Calculated results with some random noise added

α-quartz SiO2 (P3221), substitutional Hf on the Si site as a nearest neighbour of C occupying one O site
functional: approximate HSE06
remark: C_O–Hf_Si(-1) has rearranged away from the named sites
transition level for 0/-1 relative to the VBM: 3.37 eV

zinc-blende SiGe (F-43m), As atom occupying a Si site paired with C at a Si site, an ordered alloy
functional: approximate HSE06
remark: As_Si–C_Si(+1) can rearrange into a lower defect; at or just beyond a band edge in HSE06
ε(+1/0) above the valence band maximum: 0.77 eV